Within ML-r²SCAN+U, CoO48V16Zn15 in P1 is found to have a min(E_non-FM) − EFM of -2 meV per magnetic atom.
Within ML-r²SCAN, Ca25Sn2Zn3 in P31c is found to have an elastic stiffness constant C44 of 13 GPa.
AsBi2Sb9Zn2 in P21/c was studied in ML-r²SCAN+rVV10, where its maximum plasma energy ħω_p equals 1.4 eV.
Within ML-r²SCAN, GdO4Sc in Cm is found to have a maximum piezoelectric strain constant in shear of 9 pC/N.
Ca8Cl11SrTe7Tl7 in P-1 was studied in ML-r²SCAN+rVV10 shifted to the HSE06 gap, where its η_max of an ideal 0.5 μm thick solar cell (direct transitions only) equals 7 %.
Within ML-r²SCAN, a neutral Se monovacancy in La2RuSe6V in P21/c is found to have a net moment change per monovacancy (ΔM_vac) of 0.31 Bohr magnetons.
TlGdSe2 in P63/mmc was studied in ML-r²SCAN, where its average longitudinal optical (LO) phonon energy equals 20 meV.
Within ML-r²SCAN+rVV10, Ba2NiRhSi2 in P-4m2 is found to have an elastic stiffness constant C44 of 10 GPa.
Ca2HfPt4Zn3 in P-4m2 was studied in ML-r²SCAN, where its imaginary part of the interband dielectric function at 2 eV equals 17.
stannite-type Cu2GeMnSe4 was studied in ML-r²SCAN, where its zone-center wavenumber νLO of the highest longitudinal mode equals 264 1/cm.
Within ML-r²SCAN+rVV10, tetragonal CaHCl (001)/trigonal SiO2 (10-10) is found to have an interface dipole potential step ΔV of -1.4 eV.
Within ML-r²SCAN+U, NiO6PdSe2 in Cmc21 (at T = 300 K) is found to have a polycrystalline lattice thermal conductivity (100 nm grain size) of 3.1 W m-1 K-1.
Within ML-r²SCAN, Gd4Rh5 in I4/mmm is found to have a vl of 3.9 km/s.
Within ML-r²SCAN with HSE06 band edges, the H-terminated diamond (110)–CaSi interface (remark: this method failed a lab check) is found to have a p-type Schottky barrier of 1.3 eV.
Within ML-r²SCAN, Y12Sc3Cu4Si6 in P4/mmm is found to have a small-sphere absorption in water over the 700–1350 nm range of 5.9 μm²/μm³.
Within ML-r²SCAN, Ga12PtY4 in Im-3m is found to have an estimated electronic band gap Eg with SOC included of 0.0 eV.